Machine-learning estimates for materials that may not exist

PtTa [P-3m1]; ML-PBEsol + SOC; phonon-limited resistivity at 300 K 30.9 μΩ cm
ZnSe–InAs heterointerface on In0.43Ga0.57As(001); ML-HSE06 + SOC (remark: this method failed a lab check); electron barrier from the first layer into the second -0.77 eV
La0.5Bi0.5Al0.75Sc0.25O3/SrZrO3 on SrSnO3(001); an ML model of a dielectric-dependent hybrid + SOC (remark: this method failed a lab check); hole barrier from the first layer into the second 0.74 eV
K2(OH)Cl [P21/m]; ML-HSE06; electronic permittivity 2.19
Pd3InSb2 [Cmcm]; ML-r2SCAN; bulk modulus 113 GPa
LuB2/GaAs (001) interface; ML-r²SCAN with HSE06 band edges (remark: this method failed a lab check); electron barrier 0.36 eV
NaCeF5 [I41/a]; ML-r2SCAN; predicted band gap 2.96 eV
orthorhombic W2C (010) grown on tetragonal BaO2 (001); ML-r²SCAN+rVV10 (remark: this method failed a lab check); work of separation 4.54 J/m²
HfNi2Si2/Si (111) interface, with interfacial H; ML-r2SCAN; interface energy 1.01 J/m²
Si0.58Al0.31Sc0.11O1.79 glass; ML-r2SCAN (remark: a learned potential made the glass); predicted gap with tail states 4.35 eV
ML MoS2 on a Mg (0001) electrode; ML-r²SCAN+rVV10; unrelaxed work of separation 0.64 J/m²
β-Sc2O3–β-Al0.5In0.25Ga1.25O3 heterointerface on β-Al0.75Ga1.25O3(−201); an ML model of a dielectric-dependent hybrid + SOC (remark: this method failed a lab check); electron barrier from the first layer into the second -1.00 eV